Estimates, from a fitted model

Each compound, then its ML-estimated band gap [electronvolts]
As2 Br3 Ce5 S9: 2.16
Cs1 Sm1 Te2: 2.24
Mn$_{8.007}$Ge$_{2.043}$Bi$_{5.5643}$Sb$_{2.3847}$Se$_{24}$: 0.88
B4 Bi1 Ce1 S14 V2: 1.49
Dy4 Se4 Te3: 0.97
Ag2 Br2 Cl4 Ti1: 1.85
Cs3Al3Ge7S20: 3.34
Li3 O6 Sb1 Sc2: 4.03